Surrogate-model predictions.

## Y₃Hg₂VS₈ in #166, temperature: 300 K
ML-DFT (r2SCAN) results
lattice thermal conductivity in 100 nm grains: 1.10 W/(m K)

## Li₄CdP₂ in #9, temperature: 300 K
ML-r2SCAN+rVV10 results
lattice thermal conductivity in 100 nm grains: 1.22 W/(m K)

## CaZnOS (calcium zinc oxysulfide) in #186, temperature: 300 K
ML-DFT (r2SCAN) results
lattice thermal conductivity in 100 nm grains: 4.9 W/(m K)

## Ag₂VO₂(PO₄) (silver vanadium phosphorus oxide) in #33, temperature: 300 K
ML-DFT (r2SCAN) results
lattice thermal conductivity in 100 nm grains: 0.82 W/(m K)

## AgGaCS₄ in #82, temperature: 300 K
ML-r2SCAN+rVV10 results
lattice thermal conductivity in 100 nm grains: 1.15 W/(m K)

## GdSc₁₅O₂₄ in #166, temperature: 300 K
ML-DFT (r2SCAN) results
lattice thermal conductivity in 100 nm grains: 4.9 W/(m K)

## K₂NaInP₂ in #12, temperature: 300 K
ML-r2SCAN+rVV10 results
lattice thermal conductivity in 100 nm grains: 1.04 W/(m K)

## Sr₁₉O₁₈(O₂) in #126, temperature: 300 K
ML-DFT (r2SCAN) results
lattice thermal conductivity in 100 nm grains: 2.45 W/(m K)